Estimated by a model fitted to DFT

With ML-r2SCAN+rVV10, we obtain for the hexagonal V₂AlC(0001)/tetragonal Nb₅Si₃(101) interface a work of separation W_sep of 4.94 J/m^2.

Calculations on the hexagonal Nb₃S₄(112̄0)/rock-salt TmN(100) interface with ML-r2SCAN+rVV10 (remark: this method failed a lab check: work of separation) yield a work of separation W_sep of 1.1 J/m^2.

Calculations on the rhombohedral Zr₃O(0001)/tetragonal PaAs₂(001) interface with ML-r2SCAN+rVV10 yield a work of separation W_sep of 3.2 J/m^2.

Calculations on a Ni(001) coating on NaTaO₃(120) with ML-r2SCAN+rVV10 (remark: this method failed a lab check: a work of adhesion's change between two substrates) yield a work of separation W_sep of 1.31 J/m^2.

With ML-r2SCAN+rVV10, we obtain for the cubic CoGa(110)/cubic Ir₃Ge₇(110) interface a work of separation W_sep of 2.77 J/m^2.

Calculations on Pbam Y4C5(010) on P-4m2 HgCdTe2(100) [zincblende (110)] with ML-r2SCAN+rVV10 (remark: this method failed a lab check: work of separation) yield a work of separation W_sep of 1.72 J/m^2.

Calculations on Fd-3m LaRh2(100) on Pm-3m Ti3InN(100) with ML-r2SCAN+rVV10 yield a work of separation W_sep of 3.38 J/m^2.

Calculations on a CuAu(101) coating on zinc blende-type SiC(110) with ML-r2SCAN+rVV10 (remark: this method failed its lab check) yield a work of separation W_sep of 2.51 J/m^2.

With ML-r2SCAN+rVV10, we obtain for the rhombohedral AlF₃(101̄4)/rhombohedral KYS₂(101̄4) interface a work of separation W_sep of 0.63 J/m^2.

Calculations on the phase III KNO₃(112̄0)/tetragonal ZrO₂(100) interface with ML-r2SCAN+rVV10 yield a work of separation W_sep of 0.81 J/m^2.

Calculations on the hexagonal Zr₅Al₃C(101̄1)/monoclinic TiO(001) interface with ML-r2SCAN+rVV10 yield a work of separation W_sep of 2.9 J/m^2.

With ML-r2SCAN+rVV10, we obtain for the orthorhombic MoP₂(010)/rhombohedral PdCoO₂(011̄2) interface a work of separation W_sep of 1.3 J/m^2.